Estimates, from a fitted model

# ML-estimated formation enthalpy per atom [eV/atom]; ML-estimated modulus of compression [GPa]; ML-estimated polycrystalline Young's modulus [GPa]; ML-estimated thermal conductivity [W/(m K)]; ML-estimated volume per atom V₀ [Å³]
BBa4 is -0.05 11 13.8 1.80 49.4
O3RbW is -2.2 190 278 77 12.82
R-3 NaBrF6 is -1.4 15 24.3 1.14 14.53
CoO3Sc is -2.6 220 279 7.3 9.44
LaO4Sb is -2.7 110 128 3.84 14.29
N2NbO11OsSm is -1.6 53 72 1.49 14.01
Sr2CuWS6 is -1.3 51 57 0.86 22.1
As4CuO11 is -1.3 58 90 6.1 12.27
Cs2I4Pb is -1.3 9 13.7 0.328 50.4
TaCo2S is -0.52 200 200 4.49 13.08
I4/mcm Nb5Zn3 is -0.11 160 190 19.1 16.58
Ba0.32Sr2.68V2O8 is -3.1 74 93 1.86 14.54
Rb6Sr3SnTe3I20 is -1.2 12 14.9 0.296 44.3
SrLa3O is -1.3 46 63 19.8 30.3
CeSn2Se2S4 is -1.0 39 50 1.21 24.8
Ba3ClEuMn3O10 is -2.7 90 97 1.93 15.40
Rb2NdAgF6 is -3.1 44 41.6 0.77 18.77
Nb8Sn11 is -0.23 110 150 4.59 21.2
MoSe is -0.51 52 64 6.5 19.81
Hg4Mn5Nd4O22 is -2.1 120 111 1.87 13.23
CoIO is -0.8 32 48.7 4.26 20.3
CCd4Si2SnTi2 is -0.24 90 121 7.5 17.95
Hf5Nb3 is -0.07 110 70 14.1 20.7
Br6CaGaK is -1.7 13 16.3 0.67 33.7